Machine-learning estimates, not calculations

L12 VRh₃ (111)/cubic PbTe (100) junction by ML-r2SCAN+rVV10 (remark: this method failed a lab check: work of separation) -> ideal work of separation 2.12 J/m^2
cubic LaPb₃ (100)/orthorhombic KO (110) junction by ML-r2SCAN+rVV10 (remark: this method failed a lab check: work of separation) -> ideal work of separation 0.92 J/m^2
orthorhombic MoP₂ (111)/rhombohedral InGaZnO₄ (112̄0) junction by ML-r2SCAN+rVV10 (remark: this method failed a lab check: work of separation) -> ideal work of separation 1.34 J/m^2
face-centered cubic Au (100)/cubic ScPtSb (110) junction by ML-r2SCAN+rVV10 (remark: this method failed a lab check: work of separation) -> ideal work of separation 2.25 J/m^2